formula	symmetry	case	functional	remark	result
scandium zinc germanide (ScZn2Ge2)	I4/mmm, #139	(101) face	ML-RPBE	-	*CO adsorption energy ΔE from RPBE -0.58 eV
MnAl16Ga18SiAs36	Pm, #6	-	ML-r2SCAN+rVV10	-	ΔE_f -0.48 eV/atom
interface of Ge with Si0.21875Ge0.6875Sn0.09375, pseudomorphic on GaAs(001)	-	-	ML-HSE06 with spin–orbit coupling	this method failed a lab check	band offset CBM(Si0.21875Ge0.6875Sn0.09375) − CBM(Ge) 0.02 eV
ScIn3	Pm-3m	neutral Sc vacancy, Sc-rich	ML-r2SCAN meta-GGA	-	defect formation enthalpy ΔH_f 1.36 eV
SnSe2 monolayer/Pd(111)	-	-	ML-r2SCAN+rVV10	-	unrelaxed work of separation W_sep 2.02 J m⁻²
Ba2YNbO6	Fm-3m	-	ML-r2SCAN meta-GGA	-	conduction-band effective mass 0.75 m0
BeBaSiO4	Pnma, #62	-	ML-r2SCAN meta-GGA	-	hole effective mass m_h* 2.56 m0
Sb2Te2Se	Pnma, #62	(100) face	ML-r2SCAN meta-GGA	-	valence band maximum below the vacuum level 4.96 eV